Machine-learning estimates, not calculations

1. Ta (110)/BeS (100) interface: surrogate r2SCAN+rVV10 (remark: this method failed a lab check: work of separation) work of separation 2.07 J/m^2
2. Sc (0001) on MoN-terminated δ-MoN-structured MoN (11−20): surrogate r2SCAN+rVV10 (remark: this method has passed no lab check, and failed one on pairs that react) work of separation 4.2 J/m^2
3. ZrSi (010)/Sc2S3 (001) interface: surrogate r2SCAN+rVV10 (remark: this method failed a lab check: work of separation) work of separation 0.89 J/m^2
4. cubic CdS (110)/CsAu (100) interface: surrogate r2SCAN+rVV10 work of separation 0.73 J/m^2
5. R3m Sb2TeSe2(0001) on Cmcm TlI(010): surrogate r2SCAN+rVV10 work of separation 0.31 J/m^2
6. Fd-3m TiW(100) [bcc (100)] on F-43m CdSe(100): surrogate r2SCAN+rVV10 (remark: this method failed a lab check: work of separation) work of separation 2.52 J/m^2
7. VTc (100)/ZnAl2Se4 (001) interface: surrogate r2SCAN+rVV10 (remark: this method failed a lab check: work of separation) work of separation 2.25 J/m^2
8. P4/mmm TaRu(101) on P-3m1 Ta2C(01-11): surrogate r2SCAN+rVV10 work of separation 4.25 J/m^2
9. Pm-3m PbTiO3(100) on Fm-3m Rb2O(110): surrogate r2SCAN+rVV10 work of separation 1.68 J/m^2
10. PtGe2 (010)/CaH2 (001) interface: surrogate r2SCAN+rVV10 (remark: this method failed a lab check: work of separation) work of separation 1.07 J/m^2
11. I41/amd Mo2N(001) on P6/mmm TaB2(10-12): surrogate r2SCAN+rVV10 work of separation 4.73 J/m^2
12. Fm-3m Cu(100) on I4/mmm Sm2O2Te(103): surrogate r2SCAN+rVV10 (remark: this method failed a lab check: work of separation) work of separation 1.26 J/m^2